Values estimated by a neural network for real and hypothetical materials (not calculations).

We ran ML-r²SCAN on Ti3Nb3Au2 [R32] and found that its formation enthalpy is -0.29 eV/atom.
When amorphous Sb15S64Te21 is calculated with ML-r2SCAN+rVV10 (remark: a learned potential made the glass), the E-modulus is 16.5 GPa.
When Sr2IrIn2As3 [P-6m2] is calculated with ML-r²SCAN, the formation enthalpy is -0.75 eV/atom.
When the (100) surface of NH4LaF4 [P42/mbc] (from the bulk band edges) is calculated with ML-r2SCAN+rVV10, the ionisation energy is 8.44 eV.
We ran ML-HSE06+SOC on the Si–InGaAs (In fraction 0.0625) heterointerface grown on Ge(110) (remark: this method failed a lab check) and found that its valence band offset E_v(Si) − E_v(In0.0625Ga0.9375As) is -0.09 eV.
When CaSnO3/K0.5Ag0.5SbO3 on La0.5Y0.5Al0.5Sc0.5O3(001) is calculated with an ML model of a dielectric-dependent hybrid+SOC (remark: this method failed a lab check), the valence band offset E_v(CaSnO3) − E_v(K0.5Ag0.5SbO3) is -1.26 eV.
When the TbCu2Ga(211) surface [Fm-3m] is calculated with ML-GGA-PBEsol, the E_vac − E_F is 3.43 eV.
When the In0.1875Ga0.8125As0.25Sb0.75–Cd0.75Mg0.25S0.6875Se0.3125 heterointerface grown on InP(001) is calculated with ML-HSE06+SOC (remark: this method failed a lab check), the valence band offset E_v(In0.1875Ga0.8125As0.25Sb0.75) − E_v(Cd0.75Mg0.25S0.6875Se0.3125) is 2.05 eV.
We ran ML-r²SCAN on MnTeO3 [I4_1cd] and found that its r2SCAN-calculated ε_inf is 4.42.
When the (110) surface of Sr2SnGeSi2O10 [P-1] is calculated with ML-r²SCAN, the specific surface energy is 0.95 J/m^2.
We ran ML-r2SCAN+rVV10 on Zn3Cd3In4As4S6 [R3m] and found that its formation enthalpy is -0.61 eV/atom.
When Ba7Ge(ScO3)6 [R-3] (at 300 K) is calculated with ML-r²SCAN, the κ_lat without phonon-isotope scattering is 2.87 W/m-K.
When Ba2TaMoO6 [P4/mmm] is calculated with ML-r²SCAN, the formation enthalpy is -3.00 eV/atom.
We ran ML-r2SCAN+rVV10 on PdBi3 [Im-3] and found that its estimated bandgap is 0.00 eV.
When SrLaGa4Pd2Au2 [I-43m] is calculated with ML-r²SCAN, the Drude plasma energy ħΩ_p is 4.33 eV.
We ran ML-r²SCAN on HfNi2Ga on a CdZnTe2(001) substrate and found that its specific interface energy γ_i is 0.57 J/m^2.